Surrogate-model predictions

| Compound | Method | Remark | Work of separation [J m-2] |
|---|---|---|---|
| orthorhombic BaH2(001)/orthorhombic La4O4Se3(100) | estimated r²SCAN+rVV10 | - | 0.72 |
| P21/c Pd7Se2(001) on Cmc21 Gd3GaO6(110) | estimated r²SCAN+rVV10 | this method failed a lab check: work of separation | 1.22 |
| cubic Ta(110)/orthorhombic In4Te3(010) | estimated r²SCAN+rVV10 | this method failed a lab check: work of separation | 1.17 |
| cubic ScSe(100)/rhombohedral Bi(0001) | estimated r²SCAN+rVV10 | - | 0.62 |
| Pm-3m PrHg(111) on P63/mmc MoTe2(0001) | estimated r²SCAN+rVV10 | this method failed a lab check: work of separation | 1.06 |
| Cu3Au(111) on KBr(110) (rock salt structure) | estimated r²SCAN+rVV10 | this method failed a lab check: a work of adhesion's change between two substrates | 0.49 |
| rhombohedral BaSnF6(10-10)/rhombohedral PrAlO3(01-12) | estimated r²SCAN+rVV10 | - | 1.29 |
| Fd-3m LaRu2(110) on Pnma GdAlO3(001) | estimated r²SCAN+rVV10 | this method failed a lab check: work of separation | 2.01 |